{"compound": "Co9 Ga4 Rh2", "space_group": "Pmmn", "method": "ML-DFT-r2SCAN", "ħω_p,min [eV]": 3.22}